Rough figures, taken from calculations and perturbed at random.

In approximate HSE06, the site energy w.r.t. the main interface site (substitutional, bulk-like Si) associated with Mg in place of Ge or Si at the interface of Si0.75Ge0.25 on Si(110) (1.19×10¹⁴ per cm²) (remark: another sort of site lies lower; the alloy is an ordered stand-in) is about 0.29 eV.
The approximate HSE06 result for the barrier to long-range migration in three dimensions of As_i diffusion in zinc-blende boron nitride (q = +5) (remark: In r2SCAN a form with the displaced host atom further from the guest, or the host further rearranged, lies up to 1.0 eV below the lowest compact form) is 7.41 eV.
If you need the (-1/-2) double acceptor level below the conduction band for Al-site Zr adjacent to O-site Cl (Zr_Al–Cl_O) in sapphire (aluminum oxide) (remark: Cl_O–Zr_Al(-1) has rearranged away from the named sites; the host may rearrange around Cl_O–Zr_Al(-1); Cl_O–Zr_Al(-2) has rearranged away from the named sites; the host may rearrange around Cl_O–Zr_Al(-2)), approximate HSE06 gives 0.2 eV.
When the ScNi2/H-terminated diamond (111) interface (remark: this method failed its lab check) is treated with approximate r²SCAN with HSE06 band edges, the hole Schottky barrier is about 2.1 eV.
For the partitioning energy (bulk Si0.5Ge0.5 minus bulk Si) of substitutional Ga on Ge or Si sites at the Si0.5Ge0.5/Si(111) interface (impurity sheet density 1.95×10¹⁴ cm⁻²) (remark: the alloy is an ordered stand-in), approximate r²SCAN yields -0.18 eV.
Going by approximate r²SCAN, the valence band offset E_v(In0.5Al0.5P) − E_v(In0.5Ga0.5P) for the interface between In0.5Al0.5P and the In0.5Ga0.5P(001) substrate should be about -0.07 eV.
The approximate r²SCAN data give the E_a for diffusion for vacancy-mediated Mn diffusion on the Ti sublattice in hcp titanium as about 2.80 eV.
Checked the approximate r²SCAN relative energy of the most stable configuration found at 5.92 Å separation (q = -2, closest pair set to zero) for C on As's site next to C on As's site in CuAu-I ordered InGaAs2 (P-4m2, an ordered alloy) and got -0.08 eV.
In approximate r²SCAN, the barrier to long-range migration in three dimensions associated with Br_i diffusion in 3C-silicon carbide (q = +1) (remark: r2SCAN's barrier changed by -0.31 eV from the smaller supercell to the larger, so it may not be converged in the cell's size; In r2SCAN a form with the displaced host atom further from the guest, or the host further rearranged, lies up to 0.4 eV below the lowest compact form) is about 1.20 eV.
Approximate HSE06 predicts the binding energy (positive = bound) for Mg_Hf (q = -2) + N_O (q = -1) ⇌ (Mg_Hf–N_O) (q = -3) for O-site N adjacent to Hf-site Mg (N_O–Mg_Hf) in ferroelectric orthorhombic hafnia to be about -0.89 eV.
Result for S at a substitutional site adjacent to N at a substitutional site (S_C–N_C) in diamond (carbon) (remark: N_C–S_C(-1) has rearranged away from the named sites), approximate HSE06 level, metastable (0/-1) acceptor level above the valence band: about 3.88 eV.
When O-site F adjacent to Zr-site Al (F_O–Al_Zr) in HZO (Pc, no. 7, ordered alloy) is treated with approximate r²SCAN, the relative energy of the most stable configuration found at 3.69 Å separation (q = 0, closest pair set to zero) is 0.30 eV.
As for HfMo on amorphous ZrO2 (remark: a learned potential made the glass; doubtful), the hole Schottky barrier with approximate r²SCAN with HSE06 band edges comes out at about 4.4 eV.
The predicted valence band offset E_v(MoTe2) − E_v(PdS2) for monolayer PdS2 stacked on monolayer MoTe2 (remark: this method failed a lab check: barrier for holes), using approximate r²SCAN+rVV10 with HSE06 band edges, is about 0.8 eV.
We report the approximate r²SCAN barrier to long-range migration in three dimensions for vacancy-mediated Sn diffusion on the Ga sublattice in gallium phosphide (q = -2) as 2.23 eV.
For Zr-site Sr adjacent to Zr-site Sr (Sr_Zr–Sr_Zr) in monoclinic zirconium dioxide (P21/c, no. 14) (remark: the host may rearrange around Sr_Zr–Sr_Zr(-2)), the metastable (-2/-3) triple acceptor level above the valence band at the approximate r²SCAN level of theory is about 1.75 eV.
Within approximate r²SCAN, the peak energy of the highest guest-atom jump for Cr migration by the vacancy mechanism in NiSi (Pnma, orthorhombic, on Ni's site, paired with a vacancy of Ni) comes to 2.21 eV.
With approximate r²SCAN, the segregation energy from bulk Ge for Tl in place of Ge or Si at the interface of Ge on Si(110) (0.8×10¹⁴ per cm²) is about 0.00 eV.
